At the ML-r2SCAN+rVV10 level, W2TeSe3 (Pbcm) shows a shear modulus G of 32 GPa.

At the ML-r2SCAN+rVV10 level, the tetragonal AlInAs2 (100) [zincblende (110)]/hexagonal gallium nitride (10-10) interface (remark: this method failed a lab check) shows a work of separation (WoS) of 1.5 J m-2.

At the ML-r2SCAN+U+rVV10 level, the (11-20) surface of K4ZnCl6 (R-3c) shows an E_vac − E_VBM of 6.2 eV.

At the ML-r2SCAN with HSE06 band edges level, Sc vacancy in Sm7ScO12 (C2/c) (in the growth that favours it most) (remark: further charges may be stable) shows a formation energy with the Fermi level at midgap of 2.2 eV.

According to ML-r2SCAN, the aluminum antimonide (001)–yttrium interface has a specific interfacial energy of -1.9 J m-2.

At the ML-r2SCAN+rVV10 with HSE06 band edges level, P63mc BeO(10-10) on R-3m MgB9N(0001) shows a valence-band offset (film minus the substrate) of -3.6 eV.

According to ML-r2SCAN, the SrTiSb4(0001) surface (P-6m2) has a surface formation energy of 0.4 J m-2.

At the ML-r2SCAN+rVV10 level, the Y2Ag3ScTe6(1 1 0) surface (C2/m) (from the bulk band edges) shows an E_vac − E_VBM of 5.0 eV.